crystal & method & remark & n-SBH [eV] \\
\hline
TiSi₂(010) (Cmcm)/cubic Ag₂O(110) Schottky contact & ML-r2SCAN+rVV10 with HSE06 band edges & this method failed a lab check & 0.05 \\
rhombohedral Bi₄Se₃(0001)/orthorhombic In₄Te₃(010) Schottky contact & ML-r2SCAN+rVV10 with HSE06 band edges & this method failed a lab check & 0.37 \\
Mn5Si3-type Ti₅Si₃(101̄0)/tetragonal BAsO₄(100) Schottky contact, fit 2 & ML-r2SCAN+rVV10 with HSE06 band edges & this method failed a lab check & 1.85 \\
Im-3m V(110) on I-42d ZnGeP2(110) & ML-r2SCAN+rVV10 with HSE06 band edges & this method failed a lab check & 0.87 \\
Fm-3m Cu(100) on F-43m AlSb(110) & ML-r2SCAN+rVV10 with HSE06 band edges & this method failed a lab check & 0.92 \\
face-centered cubic Pt(111)/trigonal TiS₂(0001) Schottky contact & ML-r2SCAN+rVV10 with HSE06 band edges & this method failed a lab check & 0.24 \\
CuAu-I-type MnPt(001)/cubic YNiBi(110) Schottky contact & ML-r2SCAN+rVV10 with HSE06 band edges & this method failed a lab check & 0.13 \\
P63/mmc Ti3Al(0001) on P4/nmm Ba2OTe(001) & ML-r2SCAN+rVV10 with HSE06 band edges & this method failed a lab check & -0.03 \\